According to ML-hybrid DFT (HSE06), the RbTa$_{2}$SiSbO$_{9}$(111) surface in P1, No. 1 (from the bulk band edges) has an ionization potential of 7.54 eV.
According to ML-DFT (r2SCAN), the Li$_{2}$Dy$_{2}$PaSbO$_{9}$(100) surface in Cmm2, No. 35 (from the bulk band edges) (remark: 4f levels left out) has an ionization potential of 5.64 eV.
At the ML-hybrid DFT (HSE06) level, the (120) surface of Ge2SSe in Pmc21 (from the bulk band edges) shows an ionization potential of 5.39 eV.
According to ML-DFT (r2SCAN), the InNb$_{3}$O$_{8}$(10-1) surface in P2$_{1}$/m, No. 11 (from the bulk band edges) has an ionization potential of 5.84 eV.